{"compound": "CaF2Sn2", "space_group": "C2/m", "method": "ML-DFT (r2SCAN)", "resistivity times mean free path along worst axis [×10⁻¹⁶ Ω m²]": 222}
{"compound": "SnGa3Ca8Se3S", "space_group": "P-3m1", "method": "ML-r²SCAN+rVV10", "sunlight absorbed by an opaque piece [%]": 61.5}
{"compound": "R-3m RbErO2(10-11) on F-43m InP(110)", "method": "ML-r²SCAN+rVV10", "interface dipole [eV]": -3.02}
{"compound": "TaGaCoSe5", "space_group": "P21/m", "method": "ML-r²SCAN+rVV10", "largest atomic moment [μB]": 1.16}